Neural-network predictions for possibly hypothetical materials (not first-principles results):

the GeS(100)/Hg₂GeSe₄(001) interface was studied in ML-r2SCAN+rVV10, where its shortest interatomic distance across the interface equals 2.9 angstrom. Within ML-r2SCAN+rVV10, I4/mmm Sr4As2O(001) on F-43m GaN(110) is found to have a shortest interatomic distance across the interface of 2.4 angstrom. the YGe(010)/hexagonal ZnS(0001)A [4H polytype] interface, coincidence cell 2 was studied in ML-r2SCAN+rVV10, where its shortest interatomic distance across the interface equals 2.5 angstrom. R-3m Bi4Se3(0001) on Fd-3m C(110), fit 3 was studied in ML-r2SCAN+rVV10, where its shortest interatomic distance across the interface equals 2.3 angstrom.